Task: estimate the ML-r²SCAN result for SiC2 (space group Pa-3) (at 300 K).
Answer: frequency below which heat is carried (90%) 371 cm-1

Q: What does ML-r²SCAN give for YF3 (space group Pnma) (calculated at 300 K)?
A: The frequency below which heat is carried (90%) is 214 cm-1.

Task: estimate the ML-r²SCAN result for Cd7P10 (space group Fdd2) (at 300 K).
Answer: frequency below which heat is carried (90%) 92 cm-1

Task: estimate the ML-r²SCAN+U result for Ba2CoTe2O6Cl2 (space group Pnnm) (calculated at 300 K).
Answer: frequency below which heat is carried (90%) 205 cm-1

Task: estimate the ML-r²SCAN result for Sr3MgGe2O8 (space group C2/c) (at 300 K).
Answer: frequency below which heat is carried (90%) 335 cm-1

Q: What does ML-r²SCAN give for LiBa2IO6 (space group Fm-3m) (at 300 K)?
A: The frequency below which heat is carried (90%) is 179 cm-1.

Task: estimate the ML-r²SCAN result for VTiO4 (space group P4/nmm) (calculated at 300 K).
Answer: frequency below which heat is carried (90%) 311 cm-1

Q: What does ML-r²SCAN give for Li4BaN2 (space group R-3m) (at 300 K)?
A: The frequency below which heat is carried (90%) is 332 cm-1.